Neural-network predictions for materials that may not exist (not simulated directly)

formula  functional  remark  average bond length [Å]
non-crystalline Si₅₆Ni₃₃N₁₁ (ρ = 2.093 g/cm³)  ML-r2SCAN+rVV10  a learned potential made the glass  2.170
non-crystalline Se₄₀Y₃₇Sr₂₃  ML-r2SCAN+rVV10  a learned potential made the glass  2.973
non-crystalline Hf₀.₆₈Ba₀.₃₂O₁.₄₂N₀.₁₈  ML-r2SCAN+rVV10  a learned potential made the glass  2.346
non-crystalline SnO₂-SiO₂-In₂O₃ (molar ratio 71:19.7:9.3)  ML-r2SCAN+rVV10  a learned potential made the glass  2.023
non-crystalline Se₅₁Ge₃₂Ga₁₇  ML-r2SCAN+rVV10  a learned potential made the glass  2.485
non-crystalline Te₈₁Ge₁₃S₆  ML-r2SCAN+rVV10  a learned potential made the glass  2.712
a-Fe₆₄B₁₉P₉Zr₈  ML-DFT-r2SCAN  a learned potential made the glass  2.518
non-crystalline P₅₀Zr₄₄C₆ (ρ = 1.835 g/cm³)  ML-r2SCAN+rVV10  a learned potential made the glass  2.418
non-crystalline In₂O₃-GeO₂ (molar ratio 92.3:7.7)  ML-r2SCAN+rVV10  a learned potential made the glass  2.150
non-crystalline ZnO-Al₂O₃ (molar ratio 71.8:28.2)  ML-r2SCAN+rVV10  a learned potential made the glass  1.895
amorphous Hf38Ge30Si28Ba4 oxide  ML-r2SCAN+rVV10  a learned potential made the glass  1.957
non-crystalline C₆₆Sn₃₄ (ρ = 2.861 g/cm³)  ML-r2SCAN+rVV10  a learned potential made the glass  1.981